Estimated by a model fitted to DFT

Within ML-HSE06, the Ta–Al complex (Ta_In–Al_Zn) in indium gallium zinc oxide (InGaZnO4) (space group P2/m) (long-range-ordered alloy) is found to have a binding energy (positive if they attract) (between neutral defects) of -0.5 eV.